Values estimated by a neural network for materials that may not exist (not calculations):

We ran ML-r²SCAN on Sr4AgZn in P4/mmm and found that its cohesive energy is 2.07 eV/atom.
We ran ML-r²SCAN on Sr2AgReO6 in C2/m and found that its cohesive energy is 5.30 eV/atom.
When NaLa2As3SeI in P1 is calculated with ML-r2SCAN+rVV10, the cohesive energy is 4.22 eV/atom.
When GdNi2B2C in I4/mmm is calculated with ML-r²SCAN, the cohesive energy is 6.08 eV/atom.
When Pb2GaCrS5 in Cmc21 is calculated with ML-r²SCAN, the cohesive energy is 3.70 eV/atom.
When IrFeMn4 in F-43m is calculated with ML-r²SCAN, the cohesive energy is 4.08 eV/atom.
When ZnTeSe3 in P1 is calculated with ML-r2SCAN+rVV10, the cohesive energy is 2.73 eV/atom.
When Ba3Pd8Al3 in P3m1 is calculated with ML-r²SCAN, the cohesive energy is 4.25 eV/atom.
We ran ML-r²SCAN on TlInTeO6 in P-31c and found that its cohesive energy is 3.82 eV/atom.
We ran ML-r²SCAN on Ru4Rh3Pt2 in C2/m and found that its cohesive energy is 5.88 eV/atom.
We ran ML-r2SCAN+rVV10 on Ca2YSb13 in Fm-3m and found that its cohesive energy is 3.15 eV/atom.
When Sm2Mn5Bi3Sb5O30 in R3m is calculated with ML-r²SCAN, the cohesive energy is 4.86 eV/atom.
We ran ML-r²SCAN on Ga3Sc2Al3O12 in Ia-3d and found that its cohesive energy is 6.01 eV/atom.
We ran ML-r²SCAN on SrPdPtSn in R3m and found that its cohesive energy is 4.48 eV/atom.
When Nb3GeN in Cmcm is calculated with ML-r²SCAN, the cohesive energy is 6.44 eV/atom.
We ran ML-r2SCAN+rVV10 on AgMnIn2Br5 in Cmc2_1 and found that its cohesive energy is 2.95 eV/atom.